A fitted model's guesses (not first-principles results):

Task: estimate the ML-r2SCAN+rVV10 with HSE06 band edges result for Ga(010) on WO3(001) (monoclinic tungsten trioxide structure).
Answer: electron barrier 0.1 eV